Estimates, from a fitted model

# ML-estimated index n; ML-estimated electronic dielectric constant; ML-estimated E_g [eV]; ML-estimated heat conductivity [W/(cm K)]; ML-estimated rigidity [GPa]
CsYF<sub>4</sub> = 1.5 2.14 10.21 0.0189 19
potassium metagermanate = 1.6 2.58 4.83 0.0252 21
La<sub>3</sub>Fe<sub>5</sub>O<sub>12</sub> = 2.2 4.92 2.02 0.0432 59
AgCO = 2.1 4.44 2.61 0.0157 17
Sr<sub>3</sub>WO<sub>5</sub>Cl<sub>2</sub> = 1.8 3.16 4.29 0.0145 25
Zn0.97Mg0.014Fe0.01Ca0.0059Sr0.0001CO3 = 1.8 3.15 5.03 0.0342 53
K<sub>2</sub>O<sub>4</sub>Ru<sub>2</sub> = 2.1 6.4 0.63 0.058 40
Cd<sub>2</sub>Cl<sub>12</sub>MnNa<sub>6</sub> = 1.6 2.76 4.16 0.0093 11